Compound	Symmetry	Theory	Valence spin splitting [meV]
Ca4Sb2S	I-42d	ML-r2SCAN+SOC	0.01
WSr3N4	Pmn21	ML-r2SCAN+SOC	0.04
Mg2BaBr6	P4/mmm	ML-r2SCAN+SOC	0.00
C7H3NO4Zn	Pna21	ML-r2SCAN+SOC	0.02
RhRbO2	P63/mmc	ML-r2SCAN+SOC	0.00
C2H5Rb2NO5S2	P21/c	ML-r2SCAN+SOC	0.00
Ba2TeBrF	Cmm2	ML-r2SCAN+SOC	0.48
TaBi3O7	P-1	ML-r2SCAN+SOC	0.00
AgBS2	C2/m	ML-r2SCAN+SOC	0.00
Be5Ti2B2N8	Pmn21	ML-r2SCAN+SOC	0.09
ThBa2O4	Pbam	ML-r2SCAN+SOC	0.00
ordered Cs2CdGeBr5.25Cl0.75	R-3	ML-r2SCAN+SOC	0.00
PbYO5P	C2/c	ML-r2SCAN+SOC	0.00
KNa2GeO3	Cm	ML-r2SCAN+SOC	0.03
C20H24N8O6S6	P-1	ML-r2SCAN+SOC	0.00
C6H10N8O8Zn3	P21/c	ML-r2SCAN+SOC	0.00
Hg2TeO4	C2/c	ML-r2SCAN+SOC	0.00
InAgCl2	Amm2	ML-r2SCAN+SOC	5.41
MnCoLiRbSe3	C2/m	ML-r2SCAN+SOC	0.00
KCs2H3Se4O11	C2/c	ML-r2SCAN+SOC	0.00
ZrLiRbTe3	P21/m	ML-r2SCAN+SOC	0.00
K5AsO4F2	P1	ML-r2SCAN+SOC	0.01
RbNaSnBr4	I4mm	ML-r2SCAN+SOC	0.07
CuAgSrTe2	C2/m	ML-r2SCAN+SOC	0.00
MgCaP2O7	P21/c	ML-r2SCAN+SOC	0.00
Ba6Cu2C3Br6N6Cl4	P-1	ML-r2SCAN+SOC	0.00
Sc2GeS4	P-1	ML-r2SCAN+SOC	0.00
PbK2O2	P-1	ML-r2SCAN+SOC	0.00
NbAg2NaS4	Ama2	ML-r2SCAN+SOC	0.11
B3O3Br3	P21/c	ML-r2SCAN+SOC	0.00
FeMnVSi	F-43m	ML-r2SCAN+SOC	0.00
SnIn4S4	Cc	ML-r2SCAN+SOC	12.93